Estimated by a model fitted to DFT

## bixbyite In2O3 [Ia-3], W on In's site next to interstitial Ni
surrogate HSE06 results
complex binding energy for total charge +4: -1.38 eV

## alpha-quartz SiO2 [P3221], C interstitial beside a N atom occupying an O site
ML-estimated HSE06 results
binding energy of the complex formed via N_O(0) + C_i(+2) → N_O–C_i(+2): 2.68 eV

## β-Si3N4, B_Si-C_i complex
ML-predicted HSE06 results
fixed-charge binding energy (q = -2): 0.1 eV

## molybdenite (MoS2) [P63/mmc], Ta_Mo-Cu_i pair
ML-estimated HSE06 results
Fermi-level-dependent binding energy at mid-gap: 0.51 eV

## Si2N2O [Cmc21], Mn on the Si site paired with Na on the Si site
ML-estimated HSE06 results
reaction energy gain for Mn_Si(0) + Na_Si(-1) → Mn_Si–Na_Si(-1): 1.24 eV

## monoclinic HfO2 [P21/c], C_i interstitial beside silver on the hafnium site
ML-estimated HSE06 results
binding energy when E_F lies at the conduction band's bottom: -1.01 eV

## α-Al2O3, nearest-neighbor pair of Ti on the Al site and an Ag atom occupying an Al site
ML-HSE06 results
binding energy (positive if they attract) (Ag_Al(-2) + Ti_Al(0) → Ag_Al–Ti_Al(-2)): 0.24 eV

## monoclinic Ga2O3, N atom occupying an O site next to a K atom at an interstitial site
ML-predicted HSE06 results
energy released by the reaction N_O(+1) + K_i(+1) → N_O–K_i(+2): -0.21 eV

## HfZrO4 [Pc], one F atom in place of a host O atom in the first coordination shell of substitutional Si on the Hf site, an ordered alloy
surrogate HSE06 results
stabilization energy of the pair in F_O(+1) + Si_Hf(-2) → F_O–Si_Hf(-1): 0.69 eV

## cubic CdTe, chlorine replacing a tellurium atom beside beryllium at a cadmium site
ML-estimated HSE06 results
binding energy (positive if they attract) (Be_Cd(0) + Cl_Te(+1) → Be_Cd–Cl_Te(+1)): -0.03 eV

## bixbyite Y2O3, Zn on Y's site next to a vacancy of Y
estimated HSE06 results
reaction energy gain for Zn_Y(0) + v_Y(0) → Zn_Y–v_Y(0): 1.36 eV

## wurtzite ZnO [P63mc], Sn_Zn-F_i complex
estimated HSE06 results
binding energy (attraction positive) for Sn_Zn(+2) + F_i(-1) → Sn_Zn–F_i(+1): 1.2 eV

## hexagonal La2O3, Al on La's site next to B on La's site
surrogate HSE06 results
defect-pair binding energy for Al_La(+1) + B_La(+2) → Al_La–B_La(+3): 0.45 eV

## 4H-SiC, Bi on C's site next to interstitial C
ML-estimated HSE06 results
neutral-state association energy: 1.44 eV

## wurtzite GaN, complex of substitutional Li on the Ga sublattice and an extra, interstitial Ga atom
estimated HSE06 results
binding energy (positive if they attract) (Fermi level at mid-gap): 5.58 eV

## rutile GeO2, 1NN complex of substitutional Mn on the Ge site with one Ca atom in place of a host Ge atom
ML-estimated HSE06 results
fixed-charge binding energy (q = +1): 1.1 eV